Estimates for ideal, clean interfaces

Pnma CoB(110) on R-3c GaF3(10-14) was studied in estimated r2SCAN+rVV10 (remark: this method failed a lab check: work of separation), where its work of separation equals 1 J/m2. zircon-type HfSiO4(101) with a Sr(111) overlayer was studied in estimated r2SCAN+rVV10 (remark: this method failed a lab check: a work of adhesion's change between two substrates), where its work of separation equals 1.4 J/m2. TaN(11-20) [P-62m] on top of rhombohedral CaCN2(01-12) was studied in estimated r2SCAN+rVV10 (remark: this method failed a lab check: work of separation), where its work of separation equals 0.9 J/m2. I4/mcm Ta5Si3(110) on I4/mmm NbGa3(101) was studied in estimated r2SCAN+rVV10, where its work of separation equals 4.4 J/m2. orthorhombic RuAs2(001) on top of cubic Rb2O(111) was studied in estimated r2SCAN+rVV10, where its work of separation equals 0.5 J/m2. Within estimated r2SCAN+rVV10, Pmmn Cu3Al(100) on Pm-3m CoAl(110) is found to have a work of separation of 3.8 J/m2. orthorhombic HfSi(210) on top of β-Co(110) was studied in estimated r2SCAN+rVV10, where its work of separation equals 4 J/m2. I4/mcm Cr5B3(001) on Fd-3m Ca2Ta2O7(100) was studied in estimated r2SCAN+rVV10 (remark: this method failed a lab check: work of separation), where its work of separation equals 2 J/m2. FeSi-type RhSi(001) with a Fe(110) overlayer was studied in estimated r2SCAN+rVV10 (remark: this method has passed no lab check, and failed one on pairs that react), where its work of separation equals 3.7 J/m2. Within estimated r2SCAN+rVV10, α-Co2Si(101) on top of face-centered cubic Al(100) is found to have a work of separation of 4 J/m2. Within estimated r2SCAN+rVV10, P63/mmc Tb(0001) on R-3m La2GeI2(0001) (remark: this method failed a lab check: work of separation) is found to have a work of separation of 0.7 J/m2. C11b TaNi2(112) on top of orthorhombic BiTi8O7(010) was studied in estimated r2SCAN+rVV10, where its work of separation equals 2.8 J/m2. I4/mmm TiH2(101) on Pmn21 Ag3AsS4(010) was studied in estimated r2SCAN+rVV10 (remark: this method failed a lab check: work of separation), where its work of separation equals 1.2 J/m2. Within estimated r2SCAN+rVV10, hexagonal Mo2GaC(0001) on top of tetragonal RbAlF4(100) (remark: this method failed a lab check: work of separation) is found to have a work of separation of 0.7 J/m2. Within estimated r2SCAN+rVV10, rhombohedral MoB2(01-12) on top of trigonal TiSe2(0001) is found to have a work of separation of 1.4 J/m2. Within estimated r2SCAN+rVV10, cubic BaSnO3(110) on top of orthorhombic Sr2PdO3(001) is found to have a work of separation of 0.9 J/m2. inverse perovskite Ti3AlN(110) on top of orthorhombic ScAlO3(001) was studied in estimated r2SCAN+rVV10 (remark: this method failed a lab check: work of separation), where its work of separation equals 2.7 J/m2. Within estimated r2SCAN+rVV10, cubic YbHg(110) on top of C49 ZrSi2(010) is found to have a work of separation of 2.4 J/m2. Within estimated r2SCAN+rVV10, L12 ScRh3(100) on top of β-Ta2N(0001) is found to have a work of separation of 6.6 J/m2. hexagonal Co(0001) on top of cubic SnF3(110) was studied in estimated r2SCAN+rVV10 (remark: this method failed a lab check: work of separation), where its work of separation equals 1 J/m2. Within estimated r2SCAN+rVV10, Immm K2PtS2(011) on R-3m KYS2(0001) is found to have a work of separation of 0.5 J/m2. Pm-3m ScPt(110) on P6422 TaSi2(10-11) was studied in estimated r2SCAN+rVV10, where its work of separation equals 3.2 J/m2. Within estimated r2SCAN+rVV10, hexagonal VB2(10-11) on top of cubic LiBr(100) (remark: this method failed a lab check: work of separation) is found to have a work of separation of 0.5 J/m2. Within estimated r2SCAN+rVV10, hexagonal Co(0001) on top of cubic Laves phase YRh2(111) is found to have a work of separation of 3.2 J/m2. hexagonal TaB2(10-11) on top of tetragonal CdSnAs2(110) was studied in estimated r2SCAN+rVV10 (remark: this method failed a lab check: work of separation), where its work of separation equals 1.4 J/m2. Within estimated r2SCAN+rVV10, Fm-3m ScSb(100) on R-3m Ba3Nb2O8(01-12) (remark: this method failed a lab check: work of separation) is found to have a work of separation of 0.9 J/m2. L12 ScRh3(111) on top of hexagonal WSe2(0001) was studied in estimated r2SCAN+rVV10 (remark: this method failed a lab check: work of separation), where its work of separation equals 1.6 J/m2. orthorhombic CdP2(010) on top of cubic BeS(110) was studied in estimated r2SCAN+rVV10, where its work of separation equals 0.4 J/m2. Within estimated r2SCAN+rVV10, P6/mmm BaAg5(0001) on Fm-3m Ag(110) is found to have a work of separation of 1.9 J/m2. Within estimated r2SCAN+rVV10, orthorhombic VB(111) on top of orthorhombic Cu3Ge(001) is found to have a work of separation of 3.3 J/m2. Within estimated r2SCAN+rVV10, fluorite-type CdF2(111) with a Cr(110) overlayer (remark: this method failed a lab check: a work of adhesion's change between two substrates) is found to have a work of separation of 1.7 J/m2. MgCu2-type ZrW2(110) on top of orthorhombic Y3Ge5(010) was studied in estimated r2SCAN+rVV10, where its work of separation equals 3.4 J/m2.